Estimates for ideal, clean interfaces

ML-estimated r2SCAN+rVV10 predicts that F-43m HoNiSb(110) on Pnma SnSe(100) has an interface separation energy of 1.06 J m⁻². ML-estimated r2SCAN+rVV10 predicts that orthorhombic Ba2ZnAs2 (110) with a tetragonal AlInAs2 (100) [zincblende (110)] overlayer has an interface separation energy of 0.81 J m⁻².